At the ML-r2SCAN+rVV10 level, C12H18N2O2 (P2_1/c, no. 14) shows a bulk modulus of 12.9 GPa. According to ML-r2SCAN meta-GGA, KBaTi4Bi8O24 (C2/m, no. 12) has a bulk modulus of 123 GPa. At the ML-r2SCAN meta-GGA level, NaIn(CO3)2 (R-3c, no. 167) shows a bulk modulus of 73 GPa. According to ML-r2SCAN meta-GGA, La2YPd4Ge3 (P-4m2, no. 115) has a bulk modulus of 103 GPa. According to ML-r2SCAN meta-GGA, Ca9Mg4Pt (P6_3/mmc, no. 194) has a bulk modulus of 25.1 GPa. At the ML-r2SCAN+rVV10 level, Na2Pb3NpS6 (C2/m, no. 12) shows a bulk modulus of 47.7 GPa. According to ML-r2SCAN meta-GGA, Sc3Ga2Fe9Si16 (Pmma, no. 51) has a bulk modulus of 167 GPa. At the ML-r2SCAN meta-GGA level, Ba9Al7GaFe8Cu3 (P4/mmm, no. 123) shows a bulk modulus of 29.0 GPa.